Cs3Y6Cd2Ag3Se2S14 (space group P21) by ML-r²SCAN+rVV10 shifted to the HSE06 gap -> onset of direct absorption at 10 per μm 2.68 eV
orthorhombic Sb3AsTe6 (space group Pmc2_1) by ML-r²SCAN+rVV10 shifted to the HSE06 gap -> onset of direct absorption at 10 per μm 0.99 eV
monoclinic InAl2Cl6 (space group C2) by ML-r²SCAN+U+rVV10 shifted to the HSE06 gap -> onset of direct absorption at 10 per μm 4.75 eV
orthorhombic KNa2BO3 (space group Pnma) by ML-r²SCAN shifted to the HSE06 gap -> onset of direct absorption at 10 per μm 7.08 eV
K8LiTl3I12 (space group Immm) by ML-r²SCAN shifted to the HSE06 gap with spin–orbit coupling -> onset of direct absorption at 10 per μm 3.78 eV
Cu(SbF6)F (space group Imma) by ML-r²SCAN shifted to the HSE06 gap -> onset of direct absorption at 10 per μm 6.55 eV
monoclinic K2H4SO6 (space group C2/c) by ML-r²SCAN+rVV10 shifted to the HSE06 gap -> onset of direct absorption at 10 per μm 9.11 eV
tetragonal FrK3Se2 (space group I4mm) by ML-r²SCAN+rVV10 shifted to the HSE06 gap -> onset of direct absorption at 10 per μm 3.70 eV
orthorhombic KCuAsO4 (space group Cmce) by ML-r²SCAN shifted to the HSE06 gap -> onset of direct absorption at 10 per μm 4.17 eV
CsNa2BiBr6 (space group R3) by ML-r²SCAN shifted to the HSE06 gap with spin–orbit coupling -> onset of direct absorption at 10 per μm 3.42 eV
rhombohedral K2La3Hg4P3Se5 (space group R3m) by ML-r²SCAN+rVV10 shifted to the HSE06 gap -> onset of direct absorption at 10 per μm 2.45 eV
trigonal NaTl3Mo2O8 (space group P-3m1) by ML-r²SCAN shifted to the HSE06 gap -> onset of direct absorption at 10 per μm 4.64 eV
triclinic YMnO2(BO3) (space group P-1) by ML-r²SCAN+U shifted to the HSE06 gap -> onset of direct absorption at 10 per μm 3.45 eV
monoclinic C16H13BIn2 (space group P2_1) by ML-r²SCAN+rVV10 shifted to the HSE06 gap -> onset of direct absorption at 10 per μm 4.09 eV
langbeinite-type Rb2Ca2(SO4)3 by ML-r²SCAN shifted to the HSE06 gap -> onset of direct absorption at 10 per μm 9.01 eV
K6RbCdInSb2As2 (space group P21/c) by ML-r²SCAN+rVV10 shifted to the HSE06 gap -> onset of direct absorption at 10 per μm 2.01 eV